Machine-learning estimates for possibly hypothetical materials:

AlPSeZn (#160) | ML-r2SCAN meta-GGA | polaron binding energy for electrons: 18 meV
I4NaO12Y (#2) | ML-r2SCAN+rVV10 and r2SCAN | polaron binding energy for electrons: 188 meV